Estimates, from a fitted model

ML-estimated point of fusion [K]:
FeBi is 1089
Er2N3Na3O9 is 880
Cd0.6Mg0.4 is 726
Eu2W2O7 is 1825
FeC is 1736
CaFe2Mo3W is 1744
CaNi5 is 1591
Zr2Pd7 is 1953
K2SiCl6 is 703
Fe2SeBr10 is 450
Mg2InF7 is 1380
Ga2TeCl8 is 434
WGe is 1987
Sn0.99V0.01O2 is 2170
Sm0.1Lu0.9I3 is 1160
SiH0.102S0.4O1.651 (P42/mnm) is 1143